Formula; Space group; Case; Method; Remark; Trap level E_t − E_v (+/0) [eV]
YCrSiO5; C2/c, no. 15; O-site vacancy; ML-DD-RSH-CAM; further charges may be stable; 4.07